# Estimates from a network trained on simulations for possibly hypothetical materials (not calculations)

crystal, symmetry, theory, mean hole mass [mₑ]
triclinic Li2Se2O7, "P-1, no. 2", "ML-r²SCAN, averaged at 300 K, over all directions", 10.7